amorphous SiO2/HfO2 with an oxide layer of 50% Al and 50% Sm
functional: ML-DFT (r2SCAN)
remark: a learned potential made the glass; this method failed a lab check; the HfO2 is largely crystalline
threshold-voltage change (ΔVTH): -0.253 V

amorphous SiO2/HfO2 stack with an oxide layer whose cations are 75% sodium and 25% rubidium
functional: ML-DFT (r2SCAN)
remark: a learned potential made the glass; this method failed a lab check; the HfO2 is largely crystalline
threshold-voltage change (ΔVTH): -1.846 V

amorphous SiO2/HfO2 with an oxide layer of 75% Gd and 25% Nb
functional: ML-DFT (r2SCAN)
remark: a learned potential made the glass; this method failed a lab check; the HfO2 is largely crystalline
threshold-voltage change (ΔVTH): -0.305 V

amorphous SiO2/HfO2 stack with an oxide layer whose cations are 50% barium and 50% vanadium
functional: ML-DFT (r2SCAN)
remark: a learned potential made the glass; this method failed a lab check; the HfO2 is largely crystalline
threshold-voltage change (ΔVTH): -0.775 V

amorphous SiO2/HfO2 stack with an oxide layer whose cations are 75% calcium and 25% cerium
functional: ML-DFT (r2SCAN)
remark: a learned potential made the glass; this method failed a lab check; the HfO2 is largely crystalline
threshold-voltage change (ΔVTH): -0.752 V

amorphous SiO2/HfO2 stack with an oxide layer whose cations are 50% calcium and 50% scandium
functional: ML-DFT (r2SCAN)
remark: a learned potential made the glass; this method failed a lab check; the HfO2 is largely crystalline
threshold-voltage change (ΔVTH): -0.524 V

amorphous SiO2/HfO2 with a mixed-oxide dipole layer (50% Mg, 50% Sc, 10.9×10¹⁴ cations/cm²)
functional: ML-DFT (r2SCAN)
remark: a learned potential made the glass; this method failed a lab check; the HfO2 is largely crystalline
threshold-voltage change (ΔVTH): -0.256 V

amorphous SiO2/HfO2 stack with an oxide layer whose cations are 75% germanium and 25% barium
functional: ML-DFT (r2SCAN)
remark: a learned potential made the glass; this method failed a lab check; the HfO2 is largely crystalline
threshold-voltage change (ΔVTH): -0.517 V

amorphous SiO2/HfO2 with an oxide layer of 50% Tb and 50% In
functional: ML-DFT (r2SCAN)
remark: a learned potential made the glass; this method failed a lab check; the HfO2 is largely crystalline
threshold-voltage change (ΔVTH): -0.269 V

amorphous SiO2/HfO2 stack with an oxide layer whose cations are 50% boron and 50% radium
functional: ML-DFT (r2SCAN)
remark: a learned potential made the glass; this method failed a lab check; the HfO2 is largely crystalline
threshold-voltage change (ΔVTH): -0.931 V

amorphous SiO2/HfO2 stack with an oxide layer whose cations are 75% lanthanum and 25% cesium
functional: ML-DFT (r2SCAN)
remark: a learned potential made the glass; this method failed a lab check; the HfO2 is largely crystalline
threshold-voltage change (ΔVTH): -0.960 V

amorphous SiO2/HfO2 with an oxide layer of 75% Dy and 25% Gd
functional: ML-DFT (r2SCAN)
remark: a learned potential made the glass; this method failed a lab check; the HfO2 is largely crystalline
threshold-voltage change (ΔVTH): -0.401 V